## LaLu0.25Sc0.75O3/Sr0.5Ba0.5HfO3 heterojunction, pseudomorphic on PbSnO3(001)
an ML model of a dielectric-dependent hybrid + SOC results
remark: this method failed a lab check
conduction band offset (second layer relative to the first layer): -0.79 eV

## Pb3W on an a-ZrO2 substrate
ML-r2SCAN meta-GGA results
remark: a learned potential made the glass
work of separation W_sep without relaxation: 0.32 J m-2

## Cmcm Hf3AlN(001) on Pnma SnSe(100)
ML-r2SCAN+rVV10 with HSE06 band edges results
remark: this method failed a lab check
barrier height ΦBn: 0.02 eV

## glassy As22Ge17Se40Te21
ML-r2SCAN+rVV10 results
remark: a learned potential made the glass
Young's modulus: 17.2 GPa